Estimated by a model fitted to DFT

| Compound | Space group | Case | Method | Remark | Result |
|---|---|---|---|---|---|
| HfO2 | Pca21 | C_i-H_i complex | ML-estimated HSE06 | shallow levels aren't counted | ε(+1/-1) − E_V 3.37 eV |
| wurtzite AlN | - | Lu_Al-N_i complex | surrogate HSE06 | shallow levels aren't counted | ε(+2/+1) referenced to the valence band edge 0.6 eV |
| rhombohedral LaAlO3 | - | Cd occupying one Al site and the Ti_La substitutional defect on neighbouring sites | estimated HSE06 | shallow levels aren't counted | location of ε(+2/+1) above the valence band edge 0.37 eV |
| zinc-blende GaAs | - | Cl_i defect and a vacancy left by a missing As atom on neighbouring sites | ML-estimated HSE06 | shallow levels aren't counted | +2/0 level relative to the VBM 0.44 eV |
| HfZrO4 | Pc | one Sb atom in place of a host Hf atom immediately neighbouring a single W atom replacing Hf, an ordered alloy | ML-HSE06 | shallow levels aren't counted | ε(+3/+2) − E_V 3.05 eV |
| zinc-blende InP | - | Si_In-W_In pair | ML-estimated HSE06 | shallow levels aren't counted | transition level for +4/+3 relative to the VBM 0.04 eV |
| 2H-WS2 | - | nearest-neighbour pair of one La atom in place of a host W atom and Zr occupying one W site | estimated HSE06 | shallow levels aren't counted | transition level above valence band (-2/-3) 1.33 eV |
| monoclinic ZrO2 | P21/c | La on the Zr sublattice with interstitial Cr as its nearest neighbour | ML-HSE06 | shallow levels aren't counted | -1/-2 thermodynamic level (from VBM) 4.96 eV |
| low quartz (SiO2) | - | vacancy of O next to interstitial Na | ML-predicted HSE06 | shallow levels aren't counted | location of ε(+1/0) above the valence band edge 6.03 eV |
| θ-Al2O3 | - | interstitial Na beside an extra, interstitial Cr atom | ML-estimated HSE06 | shallow levels aren't counted | energy of the +2/+1 transition above the valence band top 4.17 eV |
| silicon | - | one Na atom in an interstitial position directly beside interstitial Li | ML-predicted HSE06 | shallow levels aren't counted | +2/0 ionization level above the VBM 0.98 eV |
| crystalline InGaZnO4, with Ga and Zn ordered in rows | - | P at an O site paired with a vacancy on the In site | estimated HSE06 | shallow levels aren't counted | +1/0 ionization level above the VBM 2.13 eV |